About these data: all values are estimated by a machine-learned model of the named method and are neither calculated nor measured. Some random noise has been added.

The surrogate r2SCAN functional places the best-site segregation energy (interface minus semiconductor interior) for one Nb atom in an interstitial position at the interface between Cu and Si(001) (remark: an idealized interface) at -1.2 eV.
The best-site segregation energy obtained with surrogate r2SCAN for Mn at an interstitial site at the interface of Ir2Si on Si(111) (remark: an idealized interface) is -1.52 eV.
System: the Pt3Sn (relaxed from COD 1523555)/Si(001) heterointerface hosting one N atom in an interstitial position (remark: an idealized interface); functional: surrogate r2SCAN; segregation energy per dopant atom: -2.7 eV.
According to surrogate r2SCAN, the dopant segregation energy for a single As atom replacing Si at the buried interface of ZrSi-covered Si(110) (remark: an idealized interface) equals about -0.14 eV.
At the surrogate r2SCAN level, the segregation energy per atom (most stable interface position minus a position inside the semiconductor) for Sn substituting for Si located at the Si(001)/amorphous Sn0.6Zn0.4O1.6 boundary (remark: an idealized interface; a learned potential made the glass) is -0.3 eV.
Surrogate r2SCAN | substitutional Te on the Ge site at the plane of contact between ScAs and Ge(001) (remark: an idealized interface) | segregation energy (dopant energy at the best interface site minus that inside the semiconductor) | -2.6 eV
When CoSi (FeSi type) on Si(110) with As occupying one Si site at the interface (remark: an idealized interface) is treated with surrogate r2SCAN, the segregation energy (minimum dopant energy over interface sites minus its energy within the semiconductor) is -0.74 eV.
